Machine-learning estimates, not calculations

zinc-blende InP, Ca atom occupying an In site next to Zr substituting for In; surrogate HSE06; binding energy of the complex formed via Ca_In(-1) + Zr_In(+1) → Ca_In–Zr_In(0): 0.32 eV
SiC, O(i), q = -2, 3C; ML-estimated r2SCAN; diffusion barrier: 2.86 eV